Machine-learning estimates, not calculations

Cmcm Pd3Te2(110) on Fdd2 Au2O3(100) by surrogate r2SCAN+rVV10 (remark: this method failed a lab check: work of separation) → work of separation (WoS) 2.17 J m-2
Co₂AlSi₂ (0001) with a MgAu (111) overlayer by surrogate r2SCAN+rVV10 → work of separation (WoS) 2.17 J m-2
LiCl (100) with a PtS (001) overlayer by surrogate r2SCAN+rVV10 → work of separation (WoS) 0.29 J m-2
BaMg₂Sb₂ (0001) with a NdSe (100) overlayer by surrogate r2SCAN+rVV10 (remark: this method failed a lab check: work of separation) → work of separation (WoS) 0.84 J m-2
I4/mmm ZrH2(101) on Pbcn V2C(110) by surrogate r2SCAN+rVV10 → work of separation (WoS) 3 J m-2
P63/mmc Sr(10-10) on P63/mmc Cd(10-10) by surrogate r2SCAN+rVV10 → work of separation (WoS) 1.45 J m-2
Pt₂B (0001) with a Nb₅Si₃ (100) overlayer by surrogate r2SCAN+rVV10 → work of separation (WoS) 4.33 J m-2
NbP (101) with a TiGe₂ (010) overlayer by surrogate r2SCAN+rVV10 → work of separation (WoS) 2.56 J m-2
Cu₂SnTe₃ (121) with a bcc W (110) overlayer by surrogate r2SCAN+rVV10 → work of separation (WoS) 2.46 J m-2
AlSb (110) with a Nb₃Au (110) overlayer by surrogate r2SCAN+rVV10 (remark: this method failed a lab check: work of separation) → work of separation (WoS) 2.62 J m-2
BaMg₂Sb₂ (0001) with a Cu₃Au (111) overlayer by surrogate r2SCAN+rVV10 (remark: this method failed a lab check: work of separation) → work of separation (WoS) 1.53 J m-2
Fm-3m HgF2(111) on P4/nmm BiOBr(001) by surrogate r2SCAN+rVV10 → work of separation (WoS) 0.29 J m-2